# Neural-network predictions for real and hypothetical materials

Neutral V_Ag in CsAgPo2 (space group C2/m) (Ag-rich) was studied in ML-DFT (r2SCAN), where its formation enthalpy equals 0.45 eV.